{"formula": "glassy silicon-carbon-oxygen (69 at.% Si, 23 at.% C and 8 at.% O, 2.229 g/cm3)", "xc": "ML-r²SCAN+rVV10", "remark": "a learned potential made the glass", "formation energy [eV/atom]": -0.01}
{"formula": "glassy (Ti0.7Hf0.3)O2", "xc": "ML-r²SCAN+rVV10", "remark": "a learned potential made the glass", "formation energy [eV/atom]": -3.44}